## CuDy₃GeSe₇ [P6₃], Tb at the Cu position
ML-HSE06 results
remark: further charges may be stable; 4f levels left out
ε(+1/0) − E_v: 1.7 eV